ML-HSE06 gives CaFeB12 (P4/mmm) an estimated bandgap energy of 0.18 eV.
ML-HSE06 predicts that Na2O2 (Immm, orthorhombic) has an estimated bandgap energy of 3.95 eV.
ML-HSE06 predicts that Sr2B2O7 (Fd-3m, cubic) has an estimated bandgap energy of 2.98 eV.
ML-HSE06 predicts that CsLaMo2O8 (P-3m1, trigonal) has an estimated bandgap energy of 5.71 eV.
ML-HSE06+D3 predicts that FrZnInSbAs (Pnma, orthorhombic) has an estimated bandgap energy of 0.43 eV.
ML-HSEsol predicts that Ag2HSiTe3O12F (Cm, monoclinic) has an estimated bandgap energy of 1.70 eV.
ML-HSE06 gives Zn3Ga2O6 (R3m, rhombohedral) an estimated bandgap energy of 2.77 eV.
ML-HSE06 predicts that Al2FeCo2NO7 (P1, triclinic) has an estimated bandgap energy of 2.06 eV.